Cs₆Ge₅Se₁₅S₂ (Cmce) was studied in ML-r2SCAN+rVV10, where its enthalpy of formation equals -0.8 eV per atom.
Within ML-r2SCAN, the (101) surface of BaHf(PO4)2 (C2/m) is found to have a surface formation energy of 0.7 J m⁻².
Within an ML model of a dielectric-dependent hybrid + SOC, the SrZr₀.₇₅Ge₀.₂₅O₃/KNbO₃ interface grown on SrZr₀.₇₅Ge₀.₂₅O₃(001) (remark: this method failed a lab check) is found to have a ΔEv (SrZr₀.₇₅Ge₀.₂₅O₃ relative to KNbO₃) of -0.6 eV.
Cr2CoB3Se6S (P1) was studied in ML-r2SCAN, where its estimated VBM–CBM gap equals 0.2 eV.